Machine-learning estimates, not calculations

Task: estimate the surrogate r2SCAN+rVV10 result for a film of W2B(001) on LaRh(010).
Answer: interfacial work of separation 3.4 J/m²

Q: What does surrogate r2SCAN+rVV10 give for a film of cubic CuI(110) on Cu2ZnSiS4(010)?
A: The interfacial work of separation is 0.5 J/m².

Q: What does surrogate r2SCAN+rVV10 give for a film of CuAl(11-2) on FeNi3(110)?
A: The interfacial work of separation is 4.1 J/m².

Task: estimate the surrogate r2SCAN+rVV10 result for Pm-3m HoHg(100) on Fd-3m MgIn2S4(100) (remark: this method failed a lab check: work of separation).
Answer: interfacial work of separation 3.2 J/m²